Machine-learning estimates, not calculations

Calculations on Pnma AlO2H(100) on P-3m1 BaMg2Bi2(0001) with ML-estimated r2SCAN+rVV10 yield a work of separation of 0.77 J/m².
Calculations on V3Sn(100)/TlCl(110) with ML-estimated r2SCAN+rVV10 (remark: this method failed a lab check: work of separation) yield a work of separation of 1.15 J/m².
With ML-estimated r2SCAN+rVV10, we obtain for Co2Si(001)/BaAg5(0001) a work of separation of 2.22 J/m².
With ML-estimated r2SCAN+rVV10, we obtain for RbCl(100)/YN(100) a work of separation of 0.28 J/m².
Calculations on P63/mmc BN(0001) on Fm-3m LiI(111) with ML-estimated r2SCAN+rVV10 yield a work of separation of 0.27 J/m².
With ML-estimated r2SCAN+rVV10, we obtain for a film of Pt3Sn(111) on LaInO3(100) (remark: this method failed a lab check: a work of adhesion's change between two substrates) a work of separation of 1.43 J/m².
With ML-estimated r2SCAN+rVV10, we obtain for LaB6(111)/BaI2(001) (remark: this method failed a lab check: work of separation) a work of separation of 0.5 J/m².
Calculations on MgAg(100)/Mg2Si(110) with ML-estimated r2SCAN+rVV10 (remark: this method failed a lab check: work of separation) yield a work of separation of 1.57 J/m².
With ML-estimated r2SCAN+rVV10, we obtain for FePt(100)/Th3N4(0001) (remark: this method failed a lab check: work of separation) a work of separation of 2.52 J/m².
With ML-estimated r2SCAN+rVV10, we obtain for Co2FeAl(100)/CoGe2(111) a work of separation of 4.01 J/m².
With ML-estimated r2SCAN+rVV10, we obtain for PbClF(001)/CsHgF3(100) a work of separation of 0.42 J/m².
Calculations on P-6m2 MoP(10-10) on I4/mcm Ba3SiO5(001) with ML-estimated r2SCAN+rVV10 (remark: this method failed a lab check: work of separation) yield a work of separation of 1.46 J/m².